Estimated by a model fitted to DFT

compound, symmetry, system, functional, remark, result
β-Si3N4, -, Ba on Si's site next to In on Si's site, ML-estimated HSE06, shallow levels aren't counted, -2/-3 transition level relative to the CBM (downward) 2.67 eV
4H-SiC, P63mc, S substituting for C in the first coordination shell of a single Mg atom replacing Si, ML-predicted HSE06, shallow levels aren't counted, +1/0 level relative to the VBM 0.34 eV
bulk 2H-MoS2, -, substitutional Se on the S site paired with substitutional Ag on the Mo site at nearest-neighbour distance, ML-predicted HSE06, shallow levels aren't counted, 0/-1 level below the conduction band minimum 1.01 eV
α-quartz SiO2, -, complex of calcium in place of one silicon atom and tin replacing a silicon atom, ML-HSE06, -, binding energy (positive if they attract) (Fermi level at the valence band's top) 0.56 eV
β-Ga2O3, C2/m, Cu on Ga's site next to Y on Ga's site, estimated HSE06, shallow levels aren't counted, transition level below conduction band (+1/0) 3.6 eV
germanium, -, nearest-neighbour pair of a single Ge vacancy and a single Cl interstitial, ML-estimated HSE06, -, "complex binding energy, v_Ge(-1) + Cl_i(+1) → v_Ge–Cl_i(0) 2.07 eV"
wurtzite AlN, -, first-neighbour pair formed by the As-on-N substitution and N at an interstitial site, ML-predicted HSE06, shallow levels aren't counted, transition level below conduction band (+1/0) 3.21 eV
HfZrO4, Pc, "B on the Zr site next to La on the Zr site, an ordered alloy", estimated HSE06, -, binding energy (positive if they attract) (B_Zr(+1) + La_Zr(0) → B_Zr–La_Zr(+1)) 1.56 eV
InGaZnO4, P2/m, "nearest-neighbor pair of an extra, interstitial lithium atom and germanium on the indium site, an ordered alloy", estimated HSE06, -, defect-pair binding energy for Ge_In(+1) + Li_i(+1) → Ge_In–Li_i(+2) -0.24 eV
cubic Y2O3, -, H at an interstitial site as a nearest neighbour of the C-on-Y substitution, surrogate HSE06, shallow levels aren't counted, depth of the +2/0 level below the CBM 2.78 eV
polar orthorhombic HfO2, Pca21, Br on O's site next to Li on Hf's site, ML-predicted HSE06, -, binding energy (Fermi level at the conduction band's bottom) 0.81 eV
zincite (ZnO), -, Te on O's site next to interstitial Cl, estimated HSE06, -, defect-pair binding energy for Te_O(+1) + Cl_i(+1) → Te_O–Cl_i(+2) -0.12 eV